crystal	space group	functional	work function [eV]
InTa2P (001)	Pmmn	ML-r2SCAN+rVV10	4.31